Estimates from a network trained on simulations for possibly hypothetical materials:

When interstitial Te (Te_i) diffusion in cadmium zinc telluride (CdZn7Te8) (F-43m) (path: the easiest) is calculated with ML-HSE06 on a learned potential's paths, the migration barrier is 0.2 eV. When O migration by the interstitial mechanism in In4WO5 (C2/m) (path: the easiest) is calculated with ML-r²SCAN on a learned potential's paths, the migration barrier is 0.8 eV. We ran ML-HSE06 on a learned potential's paths on interstitial K (K_i) diffusion in K2TeS (Cmcm) (ion charge: 1, path: the easiest) and found that its migration barrier is 0.1 eV. We ran ML-r²SCAN on a learned potential's paths on Ba vacancy migration in barium zirconium oxide (Ba6ZrO8) (Fm-3m) (ion charge: 2, path: the easiest) and found that its migration barrier is 1.0 eV.